However they are worded, all statements below give machine-learned estimates of the named method's results, not calculations or measurements. Some random noise has been added.

Surrogate r2SCAN+rVV10 puts the relaxed adhesion energy (work per area to split the interface, minimized over which surface keeps the impurity) for Sn(100) on Nb-ended Nb2AlC(0001) (211 MAX structure) with Si at 6.0 atoms per nm² where the two meet (remark: this method has passed no lab check, and failed one on pairs that react) at 1.96 J/m².
The defect-pair binding energy for the nearest-neighbour configuration of an extra Zr atom between lattice sites and an extra Ni atom between lattice sites in 4H-SiC (remark: all defects neutral), according to surrogate HSE06, is 1.9 eV.
Entry for the In-on-W substitution and one Br atom in place of a host Se atom side by side in monolayer WSe2 (remark: all defects neutral): surrogate HSE06 binding energy = 2.1 eV.
Q: What is the surrogate HSE06 pairing energy (isolated neutral defects minus neutral pair, positive if bound) for the Na interstitial paired with the Ag interstitial at nearest-neighbour distance in TiO2 (I41/amd)? A: 0.6 eV.
For the neutral-state binding energy of the nearest-neighbour pair of substitutional Re on the Ge site and interstitial C in germanium, surrogate HSE06 yields 2.4 eV.
If surrogate HSE06 is used for the complex formed when Sc at an interstitial site joins a cluster of two Mg substituted next to a vacancy in silicon (remark: all defects neutral), the resulting interstitial trapping energy is 2.66 eV.
Our surrogate HSE06 estimate of the cluster binding energy (isolated neutral vacancy and dopants minus the neutral cluster) for the vacancy-dopant cluster ZnAs2V in germanium is 4.4 eV.
Question: For an overlayer of Cu(111) on TiSi-ended Mn5Si3-type Ti5Si3(0001) with B at an areal density of 6.3 nm^-2 at the buried interface (remark: this method has passed no lab check, and failed one on pairs that react), what is the impurity-modified work of separation in surrogate r2SCAN+rVV10? Answer: 3.45 J/m2.
Here the segregation energy (dopant energy at the best interface site minus that inside the semiconductor) for one S atom in an interstitial position in the interfacial region of Fe3Si (D03)/Si(111) (remark: an idealized interface) is given by surrogate r2SCAN as -1.6 eV.
The surrogate r2SCAN+rVV10 work of separation (relaxed separated slabs minus the joined interface, per unit area, with the impurity on its preferred side) for Zr-ended aluminium diboride-type ZrB2(0001) coated with Ba(110), with F impurities at 7.7e14 cm⁻² at the boundary (remark: this method has passed no lab check, and failed one on pairs that react) is 1.4 J/m².
The surrogate HSE06 data give the full dissociation energy (cost of separating the cluster into a vacancy and individual dopants, all neutral) for a vacancy whose nearest neighbours include one In and three Mg in germanium as 3.9 eV.
In this work, the neutral complex binding energy for interstitial Sc as a nearest neighbour of one C atom in an interstitial position in rutile SnO2 at the surrogate HSE06 level is 1.80 eV.
Based on surrogate HSE06, the neutral-state binding energy for the first-neighbour pair formed by a single Fe atom replacing W and one Sc atom in place of a host W atom in monolayer WSe2 is estimated at 1.2 eV.
The dopant segregation energy (best interface site relative to the semiconductor interior, negative if the interface is preferred) obtained with surrogate r2SCAN for a single Ni interstitial at the plane of contact between Pd2Ge (Fe2P type) and Si(111) (remark: an idealized interface) is -1.00 eV.
The segregation energy (minimum dopant energy over interface sites minus its energy within the semiconductor) that surrogate r2SCAN assigns to the F_i defect at the interface between Ti3Rh5 and SiGe(001) (remark: an idealized interface) is -1.78 eV.
[surrogate r2SCAN] The relaxed work of separation for the Bi(0001)/fluorite-type CoSi2(111) stack with B at 1.14 monolayer coverage between the layers (remark: not checked against measurements) is 0.2 J/m2.
The value we adopt for the surrogate HSE06 pair binding strength (energy by which the neutral pair lies below its separate neutral constituents) of Se occupying one Si site and the vanadium-on-Si substitution in adjacent positions in the SiGe lattice is 1.0 eV.
The surrogate HSE06 value of the neutral-state binding energy for H occupying one Ge site paired with the In_Ge substitutional defect at nearest-neighbour distance in SiGe, ordered as zinc blende (the real alloy is random) is 1.1 eV.
